# Learned estimates of DFT results for real and hypothetical materials (not calculations)

[ML-r2SCAN meta-GGA] ZrRu [Pm-3m, no. 221]: percentage of solar radiation absorbed by an opaque slab = 45 %
[ML-r2SCAN meta-GGA] CaY4 [Imma, no. 74]: percentage of solar radiation absorbed by an opaque slab = 44 %
[ML-r²SCAN+rVV10] Eu3Mg2Sb4 [C2/m, no. 12]: percentage of solar radiation absorbed by an opaque slab = 67 %
[ML-r2SCAN meta-GGA] La2SmTa3Si4Ge [P-4m2, no. 115]: percentage of solar radiation absorbed by an opaque slab = 49 %
[ML-r2SCAN meta-GGA] Pt5Zn4Ru [P4/mmm]: percentage of solar radiation absorbed by an opaque slab = 31 %
[ML-r2SCAN meta-GGA] Ba20Tl3Zn12Ag3 [R-3m, no. 166]: percentage of solar radiation absorbed by an opaque slab = 43 %
[ML-r2SCAN meta-GGA] IrCd [P4/mmm]: percentage of solar radiation absorbed by an opaque slab = 39 %
[ML-r2SCAN meta-GGA] Y2GaZn5 [P2/m, no. 10]: percentage of solar radiation absorbed by an opaque slab = 39 %
[ML-r²SCAN+rVV10] SrEuBi4Sb2Se2 [P-43m, no. 215]: percentage of solar radiation absorbed by an opaque slab = 52 %
[ML-r2SCAN meta-GGA] CaCu2Ga5 [Immm]: percentage of solar radiation absorbed by an opaque slab = 31 %
[ML-r2SCAN meta-GGA] Cu8AlSn2 [Immm, no. 71]: percentage of solar radiation absorbed by an opaque slab = 27 %
[ML-r2SCAN meta-GGA] Pd6Sn2Ga [P-62m, no. 189]: percentage of solar radiation absorbed by an opaque slab = 40 %
[ML-r²SCAN+rVV10] Sn5ScSe4 [I4/m, no. 87]: percentage of solar radiation absorbed by an opaque slab = 43 %
[ML-r2SCAN meta-GGA] ScPd2 [Cmcm, no. 63]: percentage of solar radiation absorbed by an opaque slab = 46 %
[ML-r2SCAN meta-GGA] Ni4AlS4 [P-43m]: percentage of solar radiation absorbed by an opaque slab = 56 %
[ML-r²SCAN+rVV10] Cs2UTeS [P21/m, no. 11]: percentage of solar radiation absorbed by an opaque slab = 81 %